* TaNbCrMn (space group F-43m): ML-r²SCAN formation energy 0.0 eV per atom
* Si (111)–TiB2 interface: ML-r²SCAN interface energy 2.1 J/m²
* CaScZn2 (space group Cmcm): ML-r²SCAN (remark: without LO-TO splitting) highest zone-center phonon frequency 218 cm⁻¹
* BaSnTe4 (space group P4/nbm): ML-r2SCAN+rVV10 mean electron effective mass 0.4 electron masses
* MgSO4 (magnesium sulphate) (space group Pnma): ML-r2SCAN+rVV10 predicted band gap 6.7 eV
* Cr6In2BiTe8As3 (space group I4/mmm): ML-r2SCAN+rVV10 predicted band gap 0.0 eV
* BaMg6O12 (space group P-1): ML-r2SCAN+U shear modulus 55 GPa
* HfTi2C3 (space group P-3m1), (10-12) facet: an ML model of the study of adsorption in HSE06+D4 (starting from r2SCAN's structures) adsorption energy of N by HSE06+D4 -0.4 eV
* AlAsSe3S (space group P1): ML-r2SCAN and r2SCAN+rVV10 electronic permittivity 6.4
* Cd2SeTe (001)–HfGe2 interface: ML-r²SCAN interface energy -0.1 J/m²
* Zr0.6Si0.4O2 gate dielectric on InSb: ML-r2SCAN with hybrid band edges (remark: a learned potential made the glass; this method failed a lab check) electron barrier 3.4 eV
* GdFeCo2 (space group P6_3/mmc): ML-r²SCAN formation energy 0.0 eV per atom
* ZnAl2GeN4 (space group I-42m), Ga incorporated on the Ge sublattice: an ML model of the study of a defect (r2SCAN, against HSE06's band edges) (remark: further charges may be stable) defect's formation energy in mid-gap, under the growth that favours it 1.0 eV
* YInO3/Y0.5Bi0.5Ga0.75Lu0.25O3 on KNbO3(001): an ML model of a dielectric-dependent hybrid + SOC (remark: this method failed a lab check) hole barrier from the first layer into the second -0.8 eV
* Y4Si2Te4Se (space group R-3m): ML-r²SCAN predicted band gap 0.0 eV
* Sr3Pd3Ga8 (space group C2/m): ML-r²SCAN predicted band gap 0.0 eV